Task: estimate the ML-r2SCAN result for a Ta$_2$Co/Si (001) Schottky contact, with P segregated at the interface.
Answer: areal energy density of the interface 0.3 J/m^2

Task: estimate the ML-r2SCAN result for NbPtSi on Ga2AsP(110).
Answer: areal energy density of the interface 1.2 J/m^2

Q: What does ML-r2SCAN give for a RhSi/β-Ga$_2$O$_3$ (100) Schottky contact?
A: The areal energy density of the interface is 1.2 J/m^2.

Task: estimate the ML-r2SCAN result for a VIr/Ge (111) Schottky contact.
Answer: areal energy density of the interface 0.9 J/m^2